ML-r²SCAN with hybrid band edges predicts that Si covered by a-Al0.7Hf0.3O1.2N0.3 (remark: a learned potential made the glass; this method failed a lab check) has a conduction-band offset (Al0.7Hf0.3O1.2N0.3 minus Si) of 1.29 eV.

ML-r²SCAN+rVV10 gives the (001) surface of Ca4GeSiO8 [P21/m] (from the bulk band edges) an IP of 5.17 eV.

ML-HSE gives H at an interstitial site in Ca18N16Sc3V [P21/c] (remark: further charges may be stable) a (+1/0) defect level above the top of the valence band of 1.20 eV.

ML-HSE06 on a learned potential's paths predicts that F diffusion via vacancies in Bi3F59HY17 [Pm] (ion charge: -1, path: the easiest) has an E_mig of 0.36 eV.

ML-r²SCAN gives a (1 0 0)-oriented IrOsTi3 surface [C2/m] a workfunction of 4.10 eV.

ML-r²SCAN with HSE06's shift gives amorphous Ge51Se49 (remark: a learned potential made the glass; this method failed a lab check) an estimated optical band gap (Tauc) of 0.82 eV.

ML-GGA-PBEsol gives a (0 1 0)-oriented B2C14Ca surface [Cmm2] an IP of 1.83 eV.

ML-r²SCAN predicts that SrRh4B [P6/mmm] has a ħω_p of 3.84 eV.

ML-r²SCAN with HSE06 band edges predicts that interstitial Cs in Cs2CuF6K [Fm-3m] (defect formation energy minimized over growth conditions) (remark: further charges may be stable) has a defect formation energy with E_F halfway between the VBM and CBM of 2.19 eV.

ML-DD-RSH-CAM predicts that F on the N site in F5N3OZr4 [P21/c] (remark: further charges may be stable) has a (+1/0) defect level above the top of the valence band of 3.94 eV.

ML-vdW-DF-cx predicts that Hf5Te4 [I4/m] has a heat of formation of -0.68 eV per atom.

ML-r²SCAN predicts that a (0 1 0)-oriented InN5Ti3 surface [Cm] has a surface energy γ of 1.37 J m-2.

ML-r²SCAN+rVV10 predicts that Br4Cl2K2Pu [P2/c] has a valence-band hole effective mass of 3.5 m_0.

ML-DD-RSH-CAM gives a F vacancy defect in CuF7Pd [P21] (remark: further charges may be stable) an acceptor ionization energy (0/-1) of 3.98 eV.

ML-r²SCAN+rVV10 with HSE06 band edges gives fcc Al(111) deposited on cubic In2O3(100) (remark: this method failed a lab check) an n-type Schottky barrier of -0.44 eV.

ML-r²SCAN gives Nb4O15Sr5 [P-3m1] a bulk modulus B_0 of 133 GPa.